amorphous 58SiO2·42PbO by ML-r²SCAN with HSE06's shift (remark: a learned potential made the glass; this method failed a lab check) → estimated optical band gap (Tauc) 4.14 eV